# Values estimated by a neural network for possibly hypothetical materials

crystal	theory	remark	energy of formation from the elements [eV per atom]
amorphous Si76Hf24 oxynitride with 40% N	ML-r2SCAN+rVV10	a learned potential made the glass	-2.28
amorphous tin-germanium-antimony-sulfur (9 at.% Sn, 25 at.% Ge, 33 at.% Sb and 33 at.% S)	ML-r2SCAN+rVV10	a learned potential made the glass	-0.08